Learned estimates of DFT results (not simulated directly)

[ML-DFT (r2SCAN)] Sc-V-Al compound ScV4Al (Cmmm): max. atomic-sphere spin moment ms = 1.53 μ_B
[ML-DFT (r2SCAN)] Mg-Ga-Fe-Pt compound MgGa3Fe2Pt12 (P6/m): max. atomic-sphere spin moment ms = 3.50 μ_B
[ML-DFT (r2SCAN)] CaY2Zr4Ni2Ag5 (P-3m1): max. atomic-sphere spin moment ms = 0.29 μ_B
[ML-r²SCAN+rVV10] BaNa3Si2Ni2 (C2221): max. atomic-sphere spin moment ms = 0.32 μ_B
[ML-DFT (r2SCAN)] Cu16SiGe3 (R-3m): max. atomic-sphere spin moment ms = 0.38 μ_B
[ML-DFT (r2SCAN)] AlFeCu2Ag4Pt6 (F-43m): max. atomic-sphere spin moment ms = 3.50 μ_B
[ML-r²SCAN+U] Ba2AgCuNi2F14 (C2/c): max. atomic-sphere spin moment ms = 1.63 μ_B
[ML-DFT (r2SCAN)] NaGdSiS4 (P4/nmm): max. atomic-sphere spin moment ms = 7.04 μ_B